Output of a DFT surrogate for materials that may not exist (not simulated directly).

Calculations on antisite Te on the Al sublattice in zinc aluminum telluride (space group Fd-3m, #227) with ML-HSE06 (remark: further charges may be stable) yield a (-/0) charge transition level above the VBM of 1.02 eV. With ML-r2SCAN with HSE06 band edges, we obtain for Li at the Ca position in calcium magnesium silicide (space group Pnma, #62) (remark: further charges may be stable) a (-/0) charge transition level above the VBM of 0.00 eV. With ML-r2SCAN with HSE06 band edges, we obtain for C at the N position in Zn4P6N12S (space group I-43m, #217) (remark: further charges may be stable) a (-/0) charge transition level above the VBM of 2.51 eV. Calculations on a missing In atom in GaIn2AgCs2Te6 (space group C2/c, #15) with ML-r2SCAN+rVV10 with HSE06 band edges (remark: further charges may be stable) yield a (-/0) charge transition level above the VBM of 0.52 eV.